Estimated by a model fitted to DFT

Cu(001) on MoC(10−11) (tungsten carbide structure); ML-predicted r²SCAN+rVV10 (remark: this method has passed no lab check, and failed one on pairs that react); ideal work of separation (W_sep): 3.22 J m-2
Cr(110) on a CdTe(110) substrate; ML-predicted r²SCAN+rVV10 (remark: this method failed a lab check: work of separation); separation work: 1.61 J m-2
P6/mmm TiB2(10-11) on P-4m2 InGaAs2(112) [zincblende (110)]; ML-predicted r²SCAN+rVV10 (remark: this method failed a lab check: work of separation); separation work: 1.67 J m-2
P4/mmm BaNb7O9(001) on Fm-3m Cu(110); ML-predicted r²SCAN+rVV10; separation work: 1.43 J m-2